## FrGaTe2 [I4/mcm]
ML-DD-r²SCANH with spin-orbit coupling results
estimated band-gap energy: 1.89 eV

## Sc5SbTe4 [Immm]
ML-HSE06 results
estimated band-gap energy: 0.00 eV

## Sr3Zn4Ga4 [Immm]
ML-HSE06 results
estimated band-gap energy: 0.00 eV

## RbNaCa2Cl6 [Pmmn]
ML-HSE06 results
estimated band-gap energy: 6.78 eV

## Tm7AgP4S8 [P1]
ML-GW (G₀W₀@r²SCAN) results
remark: 4f levels left out
estimated band-gap energy: 1.45 eV

## La4Cu6MnS10 [P-1]
ML-HSE06 results
estimated band-gap energy: 2.51 eV

## CdY2O4 [P63]
ML-HSE06 results
estimated band-gap energy: 3.97 eV

## LaBi3Ge3Se9S3 [R3c]
ML-HSE06 results
estimated band-gap energy: 2.00 eV

## K2BeCl4 [P21/m]
ML-HSE06 results
estimated band-gap energy: 7.03 eV

## AuAl24B7N32 [P1]
ML-HSE06 results
estimated band-gap energy: 1.30 eV

## BaAg2Te2 [P-3m1]
ML-DD-r²SCANH with spin-orbit coupling results
estimated band-gap energy: 1.78 eV

## MnNb4S8 [P63/mmc]
ML-HSE06 results
estimated band-gap energy: 0.00 eV